Formula, Symmetry, Case, Method, Result
Al₆Co₈Cu₃Y₂, No. 166, (101̄1) slab, ML-DFT-r2SCAN, surface formation energy 1.89 J/m²
LiGaS2, I-42d, "(101) surface, from the bulk band edges", ML-DFT-HSE06, IP 6.74 eV